ML-r2SCAN+rVV10 with HSE06 band edges gives Cs2ZrCl6(100) on top of Ba3TiS5(001) a conduction-band edge of Cs2ZrCl6 above that of Ba3TiS5 of -0.31 eV. ML-r2SCAN+rVV10 with HSE06 band edges gives hexagonal MoTe2(0001) on top of Sb2Te2Se(0001) a conduction-band edge of MoTe2 above that of Sb2Te2Se of 0.65 eV. ML-r2SCAN+rVV10 with HSE06 band edges gives ZnSb2O6(100) on top of Ca4P2O(001) a conduction-band edge of ZnSb2O6 above that of Ca4P2O of -2.04 eV. ML-r2SCAN+rVV10 with HSE06 band edges gives F-43m CuCl(100) on R-3 La4Ti3O12(10-14) a conduction-band edge of CuCl above that of La4Ti3O12 of -0.09 eV. ML-r2SCAN+rVV10 with HSE06 band edges gives Fm-3m SrS(100) on Fm-3m Xe(110) a conduction-band edge of SrS above that of Xe of -0.34 eV. ML-r2SCAN+rVV10 with HSE06 band edges gives Cmcm InVO4(010) on P4/nmm BaHCl(001) a conduction-band edge of InVO4 above that of BaHCl of -2.39 eV. ML-r2SCAN+rVV10 with HSE06 band edges gives SrTiO3(110) on top of monoclinic Ga2O3(100) a conduction-band edge of SrTiO3 above that of Ga2O3 of -0.65 eV. ML-r2SCAN+rVV10 with HSE06 band edges predicts that R-3c Fe2O3(0001) on Fd-3m Ge(110), fit 2 has a conduction-band edge of Fe2O3 above that of Ge of 0.57 eV. ML-r2SCAN+rVV10 with HSE06 band edges predicts that Xe(110) on top of orthorhombic SrGeO3(001) has a conduction-band edge of Xe above that of SrGeO3 of 0.50 eV. ML-r2SCAN+rVV10 with HSE06 band edges predicts that R-3m Ba3P2O8(0001) on R-3m Ge4As2Te7(0001) has a conduction-band edge of Ba3P2O8 above that of Ge4As2Te7 of 5.55 eV. ML-r2SCAN+rVV10 with HSE06 band edges gives PbTe(100) on top of Na2PtO2(001) a conduction-band edge of PbTe above that of Na2PtO2 of -2.82 eV. ML-r2SCAN+rVV10 with HSE06 band edges gives F-43m GaN(110) on I4/mmm K2HgO2(110) a conduction-band edge of GaN above that of K2HgO2 of 1.03 eV. ML-r2SCAN+rVV10 with HSE06 band edges gives SrCl2(110) on top of Sb2S3(101), coincidence cell 2 a conduction-band edge of SrCl2 above that of Sb2S3 of 3.39 eV. ML-r2SCAN+rVV10 with HSE06 band edges predicts that CdCN2(01-12) on top of PbSe(111) has a conduction-band edge of CdCN2 above that of PbSe of 1.94 eV. ML-r2SCAN+rVV10 with HSE06 band edges predicts that Fm-3m SrF2(110) on I-42d CuBSe2(110) has a conduction-band edge of SrF2 above that of CuBSe2 of 3.18 eV. ML-r2SCAN+rVV10 with HSE06 band edges gives KMgF3(100) on top of WO3(001) a conduction-band edge of KMgF3 above that of WO3 of 5.98 eV. ML-r2SCAN+rVV10 with HSE06 band edges predicts that GaSe(0001) [P6_3/mmc] on top of FeP2(010) has a conduction-band edge of GaSe above that of FeP2 of 0.88 eV. ML-r2SCAN+rVV10 with HSE06 band edges predicts that Ag2BaS2(0001) on top of GeF2(100) has a conduction-band edge of Ag2BaS2 above that of GeF2 of -1.56 eV. ML-r2SCAN+rVV10 with HSE06 band edges predicts that Cd2GeAs4(001) on top of RbTmO2(10-14), coincidence cell 2 (remark: 4f levels left out) has a conduction-band edge of Cd2GeAs4 above that of RbTmO2 of -2.57 eV. ML-r2SCAN+rVV10 with HSE06 band edges predicts that ferroelectric orthorhombic HfO2(100) on top of Y2Ti2O7(100) has a conduction-band edge of HfO2 above that of Y2Ti2O7 of 1.32 eV. ML-r2SCAN+rVV10 with HSE06 band edges predicts that RbHoS2(10-14) on top of La2SiO5(10-1) (remark: 4f levels left out) has a conduction-band edge of RbHoS2 above that of La2SiO5 of -1.32 eV. ML-r2SCAN+rVV10 with HSE06 band edges gives LaInO3(001) on top of CuInSe2(110) a conduction-band edge of LaInO3 above that of CuInSe2 of 1.81 eV. ML-r2SCAN+rVV10 with HSE06 band edges gives I4/mmm Ba4Sb2O(101) on P-4m2 CdZnTe2(100) [zincblende (110)] a conduction-band edge of Ba4Sb2O above that of CdZnTe2 of 0.16 eV. ML-r2SCAN+rVV10 with HSE06 band edges predicts that NaCl(100) on top of ScAlN2(010) [wurtzite (10-10)] has a conduction-band edge of NaCl above that of ScAlN2 of -0.80 eV. ML-r2SCAN+rVV10 with HSE06 band edges gives cubic CdSe(111)A on top of rhombohedral Rh(10-11) a conduction-band edge of CdSe above that of Rh of -0.68 eV. ML-r2SCAN+rVV10 with HSE06 band edges gives ScNiSb(110) on top of Sm2O2Se(01-11) (remark: 4f levels left out) a conduction-band edge of ScNiSb above that of Sm2O2Se of -0.66 eV. ML-r2SCAN+rVV10 with HSE06 band edges predicts that BaZnF4(010) on top of CuInS2(103) has a conduction-band edge of BaZnF4 above that of CuInS2 of 1.85 eV. ML-r2SCAN+rVV10 with HSE06 band edges gives SnS(100) on top of BaMg2Bi2(10-11) a conduction-band edge of SnS above that of BaMg2Bi2 of -0.58 eV. ML-r2SCAN+rVV10 with HSE06 band edges gives GaF3(10-14) on top of Si(110), coincidence cell 3 a conduction-band edge of GaF3 above that of Si of 0.68 eV. ML-r2SCAN+rVV10 with HSE06 band edges gives Li2S(111) on top of Xe(110) a conduction-band edge of Li2S above that of Xe of 0.53 eV. ML-r2SCAN+rVV10 with HSE06 band edges predicts that P-4m2 InGaP2(112) [zincblende (110)] on P-3m1 SnS2(0001) has a conduction-band edge of InGaP2 above that of SnS2 of 1.09 eV. ML-r2SCAN+rVV10 with HSE06 band edges gives Pm-3m BaSnO3(110) on C2 BaTi2O5(10-1) a conduction-band edge of BaSnO3 above that of BaTi2O5 of -1.56 eV.